Machine-learning estimates, not calculations

Within ML-r2SCAN+rVV10, cubic ZrO$_{2}$(111) grown on ilmenite-type CaSnO$_{3}$(0001) is found to have a work of separation of 0.6 J/m².
Within ML-r2SCAN+rVV10, Zr$_{3}$Te(110) grown on β-W(110) is found to have a work of separation of 5 J/m².
I-42d SiO2(101) on Pnma Ca2Ge(100) was studied in ML-r2SCAN+rVV10, where its work of separation equals 2.3 J/m².
Within ML-r2SCAN+rVV10, Zr$_{5}$Al$_{3}$C(10-10) grown on LaMg(110) is found to have a work of separation of 2.3 J/m².
KBr(001) with a Pt$_{3}$Sn(111) overlayer was studied in ML-r2SCAN+rVV10 (remark: this method failed a lab check: a work of adhesion's change between two substrates), where its work of separation equals 0.5 J/m².
Nb$_{3}$B$_{2}$(111) grown on ScAl$_{3}$(110) was studied in ML-r2SCAN+rVV10, where its work of separation equals 3.5 J/m².
Within ML-r2SCAN+rVV10, Pa-3 PdSb2(100) on P6/mmm SrPd5(0001) is found to have a work of separation of 2.7 J/m².
KZnF$_{3}$(100) grown on Ca$_{2}$ZnN$_{2}$(001) was studied in ML-r2SCAN+rVV10, where its work of separation equals 1.1 J/m².
Within ML-r2SCAN+rVV10, Ti$_{5}$Si$_{3}$(10-10) grown on OsP$_{2}$(010) (remark: this method failed a lab check: work of separation) is found to have a work of separation of 3.8 J/m².
Cu(111) grown on As$_{2}$O$_{5}$(101) was studied in ML-r2SCAN+rVV10 (remark: this method failed a lab check: work of separation), where its work of separation equals 1.6 J/m².
Within ML-r2SCAN+rVV10, SrPd$_{2}$(100) grown on VN(100) is found to have a work of separation of 2 J/m².
Within ML-r2SCAN+rVV10, ZrSi$_{2}$(010) grown on cubic C(110) (remark: this method failed a lab check: work of separation) is found to have a work of separation of 4.4 J/m².